a-In0.04As0.4Se0.56 was studied in ML-r²SCAN with HSE06's shift (remark: a learned potential made the glass; this method failed a lab check), where its estimated band gap energy by the Tauc method equals 1.48 eV. the GaP1−xSbx (x = 0.375)/In0.25Al0.25Ga0.5As heterojunction on a (110) Al0.75Ga0.25As substrate was studied in ML-HSE06 with spin–orbit coupling (remark: this method failed a lab check), where its valence band offset of the first layer with respect to the second layer equals 0.25 eV. Within ML-DFT-PBEsol, Cu4Fe8Nb3Ti2HfGe6 (Pm) is found to have a B0 of 196 GPa. Be migration by the vacancy mechanism in K2Na4Be2O5 (P42/mnm) (charge: 1, path: the easiest) was studied in ML-r²SCAN on a learned potential's paths, where its barrier height for migration equals 1.62 eV. CoAl on an AlGaN2 (0001) substrate was studied in ML-r²SCAN with HSE06 band edges (remark: this method failed a lab check), where its Schottky barrier to the conduction band equals 1.66 eV. ZnCrKCl6 (P-31c) was studied in ML-DFT-HSE06, where its estimated electronic band gap equals 4.23 eV. InZn2Pt2NiZr3 (Amm2) was studied in ML-DFT-r2SCAN, where its B0 equals 150 GPa. a cubic V3Sb (100)/tetragonal Ba2HfS4 (001) stack was studied in ML-r²SCAN+rVV10 (remark: this method failed a lab check), where its work of separation (WoS) equals 1.43 J m-2. a CO2(211) slab (P42/mnm) was studied in ML-DFT-r2SCAN, where its surface formation energy equals 0.04 J m-2. Pd3Co2Ga25Y40 (I-4) was studied in ML-DFT-r2SCAN, where its estimated electronic band gap equals 0.00 eV. Within an ML model of the study of adsorption in HSE06 (starting from r²SCAN's structures), an IrPd(001) slab (P4/nmm) is found to have a H adsorption energy (HSE06) of -0.42 eV. Within ML-DFT-r2SCAN, the (011) surface of LaSc7O12 (C2/c) is found to have an ionisation energy of 6.15 eV.